orthorhombic scandium(III) sulfide in Pnma; ML-DFT-r2SCAN; first-order pressure coefficient of the electronic gap: -33 meV/GPa
orthorhombic Rb₂RhOCl₅ in Cmcm; ML-r²SCAN+rVV10; first-order pressure coefficient of the electronic gap: -35 meV/GPa
triclinic CuP₂F₁₂ in P1̄; ML-r²SCAN+rVV10; first-order pressure coefficient of the electronic gap: -21 meV/GPa
rhombohedral Ag₂HfTeO₆ in R3̄; ML-DFT-r2SCAN; first-order pressure coefficient of the electronic gap: 27 meV/GPa
monoclinic BaCo₄O₅ in C2/m; ML-DFT-r2SCAN; first-order pressure coefficient of the electronic gap: -8 meV/GPa
rhombohedral Cd₂AlY₃S₈ in R3̄m; ML-DFT-r2SCAN; first-order pressure coefficient of the electronic gap: 9 meV/GPa
KMo3O6(VO4)2 in P21/m; ML-r²SCAN+U; first-order pressure coefficient of the electronic gap: -30 meV/GPa
monoclinic EuAl₃(GaO₃)₄ in C2; ML-DFT-r2SCAN; first-order pressure coefficient of the electronic gap: 11 meV/GPa
tetragonal lithium titanium silicate in P4/nmm; ML-DFT-r2SCAN; first-order pressure coefficient of the electronic gap: 17 meV/GPa
triclinic ordered GdAl₀.₅In₀.₅O₃ in P1; ML-DFT-r2SCAN; first-order pressure coefficient of the electronic gap: 35 meV/GPa
rhombohedral CdInPSe in R3m; ML-r²SCAN+rVV10; first-order pressure coefficient of the electronic gap: 69 meV/GPa
monoclinic Cs₂TiHF₇ in P2₁/m; ML-DFT-r2SCAN; first-order pressure coefficient of the electronic gap: -3 meV/GPa
triclinic SrThTl₄Te₃As₂S₈ in P1̄; ML-r²SCAN+rVV10; first-order pressure coefficient of the electronic gap: -137 meV/GPa
triclinic C₄H₅ON₂I in P1̄; ML-r²SCAN+rVV10; first-order pressure coefficient of the electronic gap: -116 meV/GPa
monoclinic Sr₂SnSe₂S₂ in P2₁/m; ML-r²SCAN+rVV10; first-order pressure coefficient of the electronic gap: -22 meV/GPa
tetragonal europium(II) chloride in P4/n; ML-r²SCAN+rVV10; first-order pressure coefficient of the electronic gap: -74 meV/GPa